Machine-learning estimates, not calculations

{"formula": "I4/mmm Y2BiO2(001) on I-42d AgAlTe2(101)", "xc": "ML-estimated r²SCAN+rVV10", "remark": "this method failed a lab check: work of separation", "work of separation [J/m²]": 1.96}
{"formula": "hexagonal magnesium(10-11) on orthorhombic strontium metavanadate (001)", "xc": "ML-estimated r²SCAN+rVV10", "remark": "this method failed a lab check: work of separation", "work of separation [J/m²]": 1.59}
{"formula": "P6/mmm SrAg5(0001) on P2/c GdTaO4(001)", "xc": "ML-estimated r²SCAN+rVV10", "remark": "this method failed a lab check: work of separation", "work of separation [J/m²]": 1.25}
{"formula": "P-6m2 NbN(10-10) on Pm-3m Sc3InN(110)", "xc": "ML-estimated r²SCAN+rVV10", "work of separation [J/m²]": 2.45}
{"formula": "Pm-3m FeCo(110) on Fm-3m K2SnCl6(100)", "xc": "ML-estimated r²SCAN+rVV10", "remark": "this method failed a lab check: work of separation", "work of separation [J/m²]": 0.42}
{"formula": "Pnma BiF3(010) on I41/amd ScPO4(100)", "xc": "ML-estimated r²SCAN+rVV10", "work of separation [J/m²]": 0.66}
{"formula": "R-3m CdCl2(0001) on F-43m InSb(110)", "xc": "ML-estimated r²SCAN+rVV10", "work of separation [J/m²]": 0.15}
{"formula": "hexagonal cadmium(10-10) on orthorhombic GaO2H(100)", "xc": "ML-estimated r²SCAN+rVV10", "remark": "this method failed a lab check: work of separation", "work of separation [J/m²]": 0.42}
{"formula": "hexagonal scandium diboride (11-20) on tetragonal tungsten trioxide (001)", "xc": "ML-estimated r²SCAN+rVV10", "remark": "this method failed a lab check: work of separation", "work of separation [J/m²]": 2.39}
{"formula": "tetragonal HfSiS(001) on cubic lanthanum tristannide (100)", "xc": "ML-estimated r²SCAN+rVV10", "work of separation [J/m²]": 1}
{"formula": "tetragonal molybdenum disilicide (001) on fcc lead(110)", "xc": "ML-estimated r²SCAN+rVV10", "work of separation [J/m²]": 1.46}
{"formula": "hexagonal LaGa2(10-12) on tetragonal K2MgH4(001)", "xc": "ML-estimated r²SCAN+rVV10", "remark": "this method failed a lab check: work of separation", "work of separation [J/m²]": 0.6}
{"formula": "α-Pt2Si(101) on hexagonal indium nitride (0001)A", "xc": "ML-estimated r²SCAN+rVV10", "remark": "this method failed a lab check: work of separation", "work of separation [J/m²]": 2.55}
{"formula": "δ-Ni2Si(001) on orthorhombic nickel germanide (011)", "xc": "ML-estimated r²SCAN+rVV10", "work of separation [J/m²]": 2.93}
{"formula": "cubic Ba3SnO(100) on cubic barium telluride (100)", "xc": "ML-estimated r²SCAN+rVV10", "remark": "this method failed a lab check: work of separation", "work of separation [J/m²]": 0.66}
{"formula": "tetragonal titanium diantimonide (112) on cubic barium oxide (100)", "xc": "ML-estimated r²SCAN+rVV10", "remark": "this method failed a lab check: work of separation", "work of separation [J/m²]": 0.94}
{"formula": "tetragonal Nb4O5(100) on C15 ZrW2(110)", "xc": "ML-estimated r²SCAN+rVV10", "work of separation [J/m²]": 4.05}
{"formula": "perovskite neodymium scandate (101) on hexagonal lanthanum fluoride selenide (10-10)", "xc": "ML-estimated r²SCAN+rVV10", "work of separation [J/m²]": 1.43}
{"formula": "P4/mmm FePt(001) on P-43m Cu3NbS4(100)", "xc": "ML-estimated r²SCAN+rVV10", "remark": "this method failed a lab check: work of separation", "work of separation [J/m²]": 2.44}
{"formula": "hexagonal Zr5Al3C(10-10) on cubic LaMg(110)", "xc": "ML-estimated r²SCAN+rVV10", "work of separation [J/m²]": 2.32}
{"formula": "cubic MgAu(100) on antifluorite diiridium phosphide (110)", "xc": "ML-estimated r²SCAN+rVV10", "work of separation [J/m²]": 3.05}
{"formula": "hafnium germanate (112) (scheelite type)–gold(001) interface", "xc": "ML-estimated r²SCAN+rVV10", "remark": "this method failed a lab check: a work of adhesion's change between two substrates", "work of separation [J/m²]": 1.04}
{"formula": "cubic SrHg(110) on tetragonal copper aluminum diselenide (101)", "xc": "ML-estimated r²SCAN+rVV10", "remark": "this method failed a lab check: work of separation", "work of separation [J/m²]": 1.23}
{"formula": "B2 TbMg(100) on tetragonal BaCu2O2(001)", "xc": "ML-estimated r²SCAN+rVV10", "remark": "this method failed a lab check: work of separation", "work of separation [J/m²]": 2.77}
{"formula": "cubic SrTl(111) on rhombohedral zinc hexafluorostannate (01-12)", "xc": "ML-estimated r²SCAN+rVV10", "remark": "this method failed a lab check: work of separation", "work of separation [J/m²]": 2.77}
{"formula": "tetragonal yttrium disilicide (103) on γ′-Cu3Al(001)", "xc": "ML-estimated r²SCAN+rVV10", "work of separation [J/m²]": 2.09}
{"formula": "magnesium titanate (10−14) (ilmenite type)–lanthanum(001) interface", "xc": "ML-estimated r²SCAN+rVV10", "remark": "this method failed a lab check: a work of adhesion's change between two substrates", "work of separation [J/m²]": 1.22}
{"formula": "fcc silver(100) on anti-ThCr2Si2-type Gd2BiO2(101)", "xc": "ML-estimated r²SCAN+rVV10", "work of separation [J/m²]": 1.09}
{"formula": "tetragonal dicobalt boride (101) on orthorhombic CaAg(010)", "xc": "ML-estimated r²SCAN+rVV10", "work of separation [J/m²]": 2.37}
{"formula": "Pm-3m YbIn(111) on Pm-3m PrHg(111)", "xc": "ML-estimated r²SCAN+rVV10", "work of separation [J/m²]": 2.49}
{"formula": "niobium carbide (110) (rock salt type)–chromium(110) interface", "xc": "ML-estimated r²SCAN+rVV10", "remark": "this method has passed no lab check, and failed one on pairs that react", "work of separation [J/m²]": 4.35}
{"formula": "cubic zinc sulfide (110) on cubic thulium oxide (110)", "xc": "ML-estimated r²SCAN+rVV10", "work of separation [J/m²]": 1.3}